Machine-learned estimates follow: all values approximate what the named method would give, and none is a calculation or measurement. Some random noise has been added.

For a system consisting of the 1NN complex of interstitial Cr with B substituting for Ga in GaP, the ML-estimated HSE06 pairing energy (isolated neutral defects minus neutral pair, positive if bound) is 0.61 eV.
Based on ML-estimated HSE06, the defect-pair binding energy (all species neutral, positive for attraction) for C with substitutional Cr sitting right next to substitutional Ga on the C site is estimated at 0.6 eV.
Using ML-estimated HSE06, we find that the pair binding energy (neutral charge states, negative if unbound) for a defect pair in zinc-blende CdTe with the Bi-on-Cd substitution next to an extra Na atom between lattice sites is about 0.39 eV.
Q: What is the ML-estimated HSE06 neutral-state binding energy for Zn at a site normally held by Mo directly beside a single vanadium adatom in monolayer MoSe2? A: 4.4 eV.
Based on ML-estimated HSE06, the neutral binding energy (referenced to the two isolated neutral defects, positive if pairing is favoured) for the nearest-neighbour pair of the Sb-on-O substitution and an extra B atom between lattice sites in bixbyite In2O3 is estimated at 1.0 eV.
Checked the ML-estimated HSE06 defect binding energy (pair and separate parts all uncharged, positive means bound) for N occupying one As site directly beside a single Ru atom replacing Al in AlAs and got 0.2 eV.
In ML-estimated HSE06, the binding energy (separated minus paired, all defects neutral) associated with the Cl_i defect directly beside one Fe atom in an interstitial position in SrTiO3 (I4/mcm) is 3.2 eV.
ML-estimated HSE06 predicts the pair dissociation energy (energy needed to split the neutral pair into isolated neutral defects) for a single Ba atom replacing In and a single Pt interstitial in adjacent positions in the InP lattice to be 1.5 eV.
With the ML-estimated HSE06 functional, the binding energy (energy released when two neutral defects form a neutral pair) for Fe at a site normally held by Cd with an extra Cr atom between lattice sites as its nearest neighbour in CdTe works out to about 2.64 eV.
According to ML-estimated HSE06, the neutral complex binding energy for a single Fe interstitial directly beside a single P atom replacing O in BeO equals about 6.3 eV.
For interstitial Sc next to Te substituting for O in HfO2 (P21/c), we find the ML-estimated HSE06 pair binding energy (neutral charge states, negative if unbound) to be 0.3 eV.
